Task: estimate the ML-r2SCAN+rVV10 result for NaMg4Te4I (P2_13).
Answer: heat of formation -1.1 eV/atom

Task: estimate the ML-HSE06 result for interstitial H in NbRuSb (F-43m) (remark: further charges may be stable).
Answer: donor level (+/0) above Ev 1.0 eV